interface of Ca with In0.4375Al0.0625Ga0.5As, (001) orientation, at the in-plane lattice constant of InP
functional: ML-HSE06 + spin-orbit coupling
remark: this method failed a lab check
valence-band edge of the first layer above that of the second layer: -0.76 eV

In0.1875Ga0.8125As0.4375P0.5625/MgS on AlP0.75Sb0.25(001)
functional: ML-HSE06 + spin-orbit coupling
remark: this method failed a lab check
valence-band edge of the first layer above that of the second layer: 2.29 eV

In0.1875Ga0.8125As/In0.375Al0.625As0.25P0.75 on GaAs(110)
functional: ML-HSE06 + spin-orbit coupling
remark: this method failed a lab check
valence-band edge of the first layer above that of the second layer: 0.74 eV

interface of Si0.0625Ge0.9375 with Si0.5625Ge0.4375, (110) orientation, at the in-plane lattice constant of Sn
functional: ML-HSE06 + spin-orbit coupling
remark: this method failed a lab check
valence-band edge of the first layer above that of the second layer: 0.24 eV

interface of InAs0.6875P0.3125 with InAs0.9375Sb0.0625, (001) orientation, at the in-plane lattice constant of InP
functional: ML-HSE06 + spin-orbit coupling
remark: this method failed a lab check
valence-band edge of the first layer above that of the second layer: -0.26 eV

interface of GaP with In0.1875Al0.8125As0.625P0.375, (110) orientation, at the in-plane lattice constant of GaP
functional: ML-HSE06 + spin-orbit coupling
remark: this method failed a lab check
valence-band edge of the first layer above that of the second layer: -0.17 eV

Hg0.375Mg0.625S/InAs on InP(001)
functional: ML-HSE06 + spin-orbit coupling
remark: this method failed a lab check
valence-band edge of the first layer above that of the second layer: -1.49 eV

interface of Hg0.1875Zn0.8125Se with AlAs, (001) orientation, at the in-plane lattice constant of GaAs
functional: ML-HSE06 + spin-orbit coupling
remark: this method failed a lab check
valence-band edge of the first layer above that of the second layer: -0.17 eV

interface of Al0.75Ga0.25As0.5625Sb0.4375 with Al0.25Ga0.75As0.875P0.125, (001) orientation, at the in-plane lattice constant of GaAs
functional: ML-HSE06 + spin-orbit coupling
remark: this method failed a lab check
valence-band edge of the first layer above that of the second layer: 0.46 eV

interface of Al0.9375Ga0.0625As0.5P0.5 with GaAs0.875P0.125, (001) orientation, at the in-plane lattice constant of GaAs
functional: ML-HSE06 + spin-orbit coupling
remark: this method failed a lab check
valence-band edge of the first layer above that of the second layer: -0.68 eV

interface of Zn0.9375Cd0.0625S0.375Se0.625 with In0.3125Ga0.6875P, (001) orientation, at the in-plane lattice constant of In0.125Ga0.875As
functional: ML-HSE06 + spin-orbit coupling
remark: this method failed a lab check
valence-band edge of the first layer above that of the second layer: -0.61 eV

interface of In0.3125Al0.6875P0.875Sb0.125 with InAs, (001) orientation, at the in-plane lattice constant of GaSb
functional: ML-HSE06 + spin-orbit coupling
remark: this method failed a lab check
valence-band edge of the first layer above that of the second layer: -0.06 eV